Crystal	Symmetry	Method	Electronic contribution to the dielectric constant
Na₈Si₆Bi₆S₃Cl₂O₂₁	P6₃/m, no. 176	ML-r²SCAN	3.83
gillespite I (FeBaSi₄O₁₀)	-	ML-r2SCAN+U and HSE06	2.57
Y4Sc6Te5Se4S6	Cc	ML-r2SCAN and r2SCAN+rVV10	8.2
PtCaCl₆	Fm3̄m, no. 225	ML-HSE	3.24